Machine-learning estimates, not calculations

Formula; Method; Remark; W_sep [J/m²]
Im-3m Ir3Ge7(110) on Fm-3m Ir(111); ML-estimated r²SCAN+rVV10; -; 3.51
interface between Ca(111) and Sr-terminated SrVO₃(001); ML-estimated r²SCAN+rVV10; this method has passed no lab check, and failed one on pairs that react; 0.77
YN(100) [Fm-3m]/ZrO₂(001) [P4₂/nmc] interface; ML-estimated r²SCAN+rVV10; -; 1.68
GaN(111)A [F-43m]/ZrO₂(111) [Fm-3m] interface; ML-estimated r²SCAN+rVV10; -; 2.11